Formula  Symmetry  Case  Theory  Remark  Result
C9H11Te3N6Hf  P2_1/m, #11  -  ML-DFT-HSE06  -  estimated electronic band gap 1.2 eV
amorphous P0.7In0.3O2.2 on Si  -  -  ML-r2SCAN with hybrid band edges  a learned potential made the glass; this method failed a lab check  conduction band lineup (P0.7In0.3O2.2 measured from Si) 2.0 eV
amorphous Ti37Nb30Ta29Si4 oxide  -  -  ML-r2SCAN with HSE06's shift  a learned potential made the glass; this method failed a lab check  estimated E_Tauc 4.2 eV
UScBiO6  P-31c, #163  U diffusion via vacancies, ion charge: 2, path: the easiest  ML-HSE06 on a learned potential's paths  -  Em 3.0 eV
GaNbO4  P2/c  -  ML-r2SCAN+U  without LO-TO splitting  highest-frequency Γ mode without LO–TO splitting 830 1/cm
La2Ga3Sb3Ir  Pm, #6  -  ML-DFT-r2SCAN  -  average linear thermal expansion coefficient at 300 K 13 10⁻⁶/K
amorphous Zr0.8Ba0.2O1.8 on 4H-SiC  -  -  ML-r2SCAN with hybrid band edges  a learned potential made the glass; this method failed a lab check  conduction band lineup (Zr0.8Ba0.2O1.8 measured from 4H-SiC) 0.4 eV
amorphous S21Hf17P34Te28  -  -  ML-r2SCAN with HSE06's shift  a learned potential made the glass; this method failed a lab check  estimated E_Tauc 1.1 eV
R-3c RhF3 (10-14)/C2/m As2Te3 (100) junction, fit 2  -  -  ML-r2SCAN+rVV10  this method failed a lab check  work of separation per unit area 1.4 J/m2
Ca3Pt4Cd8  Fm-3m  -  ML-DFT-r2SCAN  -  plasma frequency 3.6 eV
Mn2IrPt  I4/mmm  (213) surface  ML-DFT-r2SCAN  -  work function Φ 4.5 eV
HfZrAl6  I4/mmm  -  ML-DFT-r2SCAN  -  estimated electronic band gap 0.0 eV
Ir2In2PdAu5  P4/mbm, #127  -  ML-DFT-r2SCAN  -  plasma frequency 4.2 eV
Bi2PdSiSb2O12  P312  -  ML-r2SCAN+rVV10  -  ΔEf -1.6 eV per atom
La on a CdZnTe2 (001) substrate  -  -  ML-DFT-r2SCAN  -  interface energy -3.4 J/m2
P6/mmm LaGa2 (0001)/Pmc2_1 ScAlN2 (100) [wurtzite (11-20)] junction  -  -  ML-r2SCAN+rVV10  this method failed a lab check  work of separation per unit area 1.9 J/m2
Ru (0001)/SnO2 (100)  -  -  ML-r2SCAN+rVV10 with HSE06 band edges  -  n-type Schottky barrier height 0.1 eV
FeTa11Si24  C2, #5  (11-2) slab  ML-DFT-r2SCAN  -  surface energy σ 2.1 J/m2
Y2O3 (yttrium sesquioxide)  P-3m1, #164  native Y interstitial (Y(i))  ML-DFT-HSE06  further charges may be stable  acceptor ionization energy (0/-) 5.4 eV
amorphous Si0.9Al0.1O0.975N0.65  -  -  ML-DFT-r2SCAN  a learned potential made the glass  estimated band gap Eg including band-tail states 3.7 eV
BSb  F-43m  interstitial Te  an ML model of the study of a defect (r2SCAN, against HSE06's band edges)  further charges may be stable  defect formation energy at mid-gap under the most favorable growth conditions 6.7 eV
Zn4Sn16Ge8Pd3PtS32  P2_1/c, #14  -  ML-DFT-r2SCAN  without LO-TO splitting  highest-frequency Γ mode without LO–TO splitting 372 1/cm
Rb3TaO5  P2_1/c, #14  (100) slab  ML-DFT-r2SCAN  -  VBM depth below vacuum 3.8 eV
WN2 (tungsten dinitride)  Fd-3m, #227  C at the N position (CN)  ML-DFT-HSE06  further charges may be stable  ε(+/0) − Ev 0.5 eV
Ru2KRb3O8  P-3m1, #164  -  ML-DFT-r2SCAN  -  hole effective mass 21 m0
RuBaSb  P4/nmm, #129  (001) slab  ML-DFT-r2SCAN  -  work function Φ 2.0 eV
AlGaBeGeN4  I-4, #82  -  ML-DFT-r2SCAN  -  incompressibility 206 GPa
SiO2 (silicon(IV) oxide)  Pbca, #61  (010) slab, from the bulk band edges  ML-DFT-HSE06  -  VBM depth below vacuum 10.4 eV
amorphous Al0.67Si0.27Ti0.06O0.885N0.52  -  -  an ML model of a learned potential  -  dens. 2.9 g/cm³
BaHf0.5Ti0.5O3/AgTaO3 on LaInO3(001)  -  -  an ML model of a dielectric-dependent hybrid with spin–orbit coupling  this method failed a lab check  conduction band lineup (AgTaO3 measured from BaHf0.5Ti0.5O3) -0.4 eV
FeOs2Si2  Amm2, #38  -  ML-DFT-r2SCAN  -  shear modulus μ 115 GPa
Sc7GdIBr2Cl10  P1, #1  -  ML-DFT-HSE06  -  estimated electronic band gap 0.9 eV